# Learned estimates of DFT results for real and hypothetical materials

Crystal  Symmetry  Theory  Compression modulus [GPa]
trigonal Ba₂GeTe₃  P3̄m1  ML-r2SCAN  32.4